Estimated by a model fitted to DFT

Formula, Theory, Remark, W_sep [J/m2]
Pm-3m TiRe (100) with a P63/mmc Ta2AlC (0001) overlayer, ML-predicted r2SCAN+rVV10, -, 6
Ru(0001) on Ni2B(112) (CuAl2 structure), ML-predicted r2SCAN+rVV10, "this method has passed no lab check, and failed one on pairs that react", 4.7
R-3m boron (01-12) with a P-3m1 Cs2PtC2 (11-20) overlayer, ML-predicted r2SCAN+rVV10, -, 1.2
Cmcm dysprosium chloride (001) with a Pnma Pt3Ge2 (001) overlayer, ML-predicted r2SCAN+rVV10, this method failed a lab check: work of separation, 0.4
Pn-3m cuprous oxide (111) with a P-3m1 Mg3Nb6O11 (0001) overlayer, ML-predicted r2SCAN+rVV10, -, 1.6
Al3Sc (111)/strontium molybdate (001) (scheelite type), ML-predicted r2SCAN+rVV10, this method failed a lab check: a work of adhesion's change between two substrates, 0.9
Fm-3m Cu(110) on R-3m KLaO2(0001), ML-predicted r2SCAN+rVV10, this method failed a lab check: work of separation, 0.5
I4/m Ta4N5 (100) with an I41/amd tin (101) overlayer, ML-predicted r2SCAN+rVV10, -, 1.7
CuZn(110) on TiN(001) (rock salt structure), ML-predicted r2SCAN+rVV10, "this method has passed no lab check, and failed one on pairs that react", 1.7
Fm-3m strontium sulfide (100) with a Pnma cobalt monoboride (001) overlayer, ML-predicted r2SCAN+rVV10, this method failed a lab check: work of separation, 1.1
Pm-3m TiRe (110) with an Imm2 Cu2SnTe3 (101) overlayer, ML-predicted r2SCAN+rVV10, -, 2.8
P4/mmm iron platinum (100) with a Pm-3m LuMg (111) overlayer, ML-predicted r2SCAN+rVV10, -, 4.2